Please note that all values here are machine-learned estimates of the indicated method's results, not actual calculations or measurements. Some random noise has been added.

The surrogate r2SCAN functional places the segregation energy (energy change on moving the dopant from inside the semiconductor to its most stable interface site) for an interstitial H atom located at the SiGe(001)/Ca5Ge3 (relaxed from COD 1525750) boundary (remark: an idealized interface) at -1.0 eV.
The surrogate r2SCAN functional places the interfacial segregation energy for an extra Ta atom between lattice sites in the interfacial region of amorphous Ga0.9Al0.1O1.5/Si(001) (remark: an idealized interface; a learned potential made the glass) at about -4.0 eV.
What does surrogate HSE06 give for the binding energy (drop in energy from two distant neutral defects to one neutral pair) of interstitial Zr paired with Fe occupying one Sn site at nearest-neighbour distance in litharge-type SnO? 1.48 eV.
The predicted defect-pair binding energy (all species neutral, positive for attraction) for the H_O substitutional defect immediately neighbouring P substituting for Si in orthorhombic Si2N2O, using surrogate HSE06, is 2.5 eV.
Property: interface segregation energy (referenced to the dopant inside the semiconductor, negative if the best interface site attracts it); system: an interface between V and SiGe(001) containing a substitutional Se atom (remark: an idealized interface); surrogate r2SCAN value: -2.98 eV.
The table lists the surrogate HSE06 neutral-pair binding energy for the N-on-Si substitution next to P on the Ge sublattice in SiGe, ordered as zinc blende (the real alloy is random) as 1.25 eV.
Property: binding energy (separated minus paired, all defects neutral); system: the first-neighbour pair formed by the Si-on-Ga substitution and the Al_In substitutional defect in In0.5Ga0.5As, with In and Ga in alternate (001) planes (the real alloy is mostly random); surrogate HSE06 value: about 0.0 eV.
